* GaScRb2Br6 (space group #148): ML-r²SCAN+rVV10 mh* (ab plane) 0.9 m_e
* MgSiB12 (space group #8): ML-DFT-r2SCAN Debye temperature 1019 K
* PbZn3Ba4Cl16 (space group #166): ML-r²SCAN+rVV10 density-of-states mass of conduction electrons 3 m_e
* double perovskite barium erbium niobate: ML-DFT-r2SCAN hole DOS effective mass 8 m_e
* CeRu2Pb2C (space group P4/mmm): ML-DFT-r2SCAN Poisson ratio 0.32
* Ga2Cd3P6Se15 (space group #6): ML-r²SCAN+rVV10 shifted to the HSE06 gap static refractive index n(0) 2.8
* Pnma Ca2Sn(100) deposited on P-31m InSiTe3(0001): ML-r²SCAN+rVV10 interface dipole Δ -2.2 eV
* AlLi3O2F2 (space group #65): ML-r²SCAN shifted to the HSE06 gap RI at 589 nm 1.6